Estimated by a model fitted to DFT

ML-HSE06 run on quartz (SiO2) (P3221), nearest-neighbor pair of a Fe_i interstitial and a zirconium atom occupying a silicon site (remark: shallow levels aren't counted) finished: thermodynamic +2/+1 level above the valence band = 1.55 eV
ML-estimated HSE06 run on baddeleyite (ZrO2), Al on Zr's site next to In on Zr's site (remark: shallow levels aren't counted) finished: transition level above valence band (+1/0) = 0.47 eV
ML-predicted HSE06 run on α-Al2O3, F_i interstitial paired with a Mn_i interstitial finished: binding energy (positive if they attract) (Fermi level at mid-gap) = 0.9 eV
surrogate HSE06 run on wurtzite AlN (P63mc), Mn on Al's site next to interstitial Li finished: neutral-state association energy = 4.21 eV
ML-r2SCAN run on Cu2O, Pd_i in charge state +1, cuprite finished: energy barrier for diffusion (excluding formation) = 0.64 eV
ML-predicted HSE06 run on orthorhombic Si2N2O, C in place of one Si atom next to Y substituting for Si (remark: shallow levels aren't counted) finished: energy of the -1/-3 transition above the valence band top = 5.88 eV
ML-HSE06 run on wurtzite ZnO, C_O substitution next to La on the Zn site (remark: shallow levels aren't counted) finished: transition level above valence band (+1/0) = 1.38 eV
surrogate HSE06 run on diamond cubic Si (Fd-3m), Y on Si's site next to interstitial F (remark: shallow levels aren't counted) finished: depth of the +1/0 level below the CBM = 0.9 eV
ML-HSE06 run on ZB InP, nearest-neighbor pair of Ta replacing an In atom and Ga replacing a P atom (remark: shallow levels aren't counted) finished: +1/0 ionization level above the VBM = 0.51 eV
ML-HSE06 run on beta-Si3N4, Fe at an interstitial site in the first coordination shell of a single Si atom replacing N finished: binding energy (positive if they attract) (Si_N(-1) + Fe_i(0) → Si_N–Fe_i(-1)) = 0.88 eV
ML-estimated HSE06 run on monoclinic Ga2O3, W substituting for Ga and substitutional Ba on the Ga site on neighbouring sites finished: binding energy (attraction positive) for Ba_Ga(-1) + W_Ga(+3) → Ba_Ga–W_Ga(+2) = 1.3 eV
ML-predicted HSE06 run on cubic diamond (C), substitutional sodium on the carbon sublattice beside magnesium on the carbon site finished: binding energy (positive if they attract) (between neutral defects) = 8.18 eV
ML-HSE06 run on bixbyite In2O3, single Sn atom replacing In directly beside the Ca-on-In substitution finished: binding energy in the neutral charge state = 2.46 eV
ML-HSE06 run on CuAu-I ordered InGaAs2 (P-4m2), complex of Cl at an As site and S on the As site, an ordered alloy finished: energy gain upon Cl_As(0) + S_As(+1) → Cl_As–S_As(+1) = 0.26 eV
ML-estimated HSE06 run on HfO2 (Pca21), substitutional F on the O sublattice next to La replacing a Hf atom (remark: shallow levels aren't counted) finished: (+2/+1) level measured from the valence band maximum = 0.42 eV
surrogate HSE06 run on 4H-SiC, Y substituting for C paired with an extra Co atom between lattice sites at nearest-neighbour distance finished: equilibrium binding energy at mid-gap = 1.17 eV
estimated HSE06 run on HfZrO4 (Pc), complex of Sb occupying one Hf site and substitutional Ba on the Hf site at nearest-neighbour separation, an ordered alloy (remark: shallow levels aren't counted) finished: ε(-1/-3) referenced to the valence band edge = 4.22 eV
ML-predicted r2SCAN run on BeO (P63mc), P migration by the interstitial mechanism, wurtzite, charge +3 finished: diffusion barrier = 2.31 eV
ML-predicted DFT-HSE06 run on zinc-blende GaP (F-43m, #216), complex of a vanadium interstitial defect and a sulfur atom occupying a phosphorus lattice site (remark: shallow levels aren't counted) finished: donor level (1+/0) above Ev = 1.96 eV
ML-HSE06 run on bulk 2H-WS2, Li on the W sublattice paired with the Na interstitial at nearest-neighbour distance finished: binding energy when E_F lies at the valence band's top = 0.76 eV
surrogate r2SCAN run on ZnSe (F-43m), Be(i)^+2, zinc-blende finished: migration barrier = 0.69 eV
ML-HSE06 run on GeO2 (P3121), migration of interstitial tungsten, α-quartz, charge +3 finished: diffusion barrier = 1.42 eV
ML-predicted HSE06 run on rhombohedral LaAlO3, Nb_La-Cl_i complex (remark: shallow levels aren't counted) finished: +3/+2 charge-state transition energy above the VBM = 1.81 eV
ML-estimated HSE06 run on hafnon, HfSiO4, complex of one O atom in place of a host Hf atom and the Nb-on-Si substitution at nearest-neighbour separation finished: binding energy (positive if they attract) (Nb_Si(0) + O_Hf(-3) → Nb_Si–O_Hf(-3)) = 2.63 eV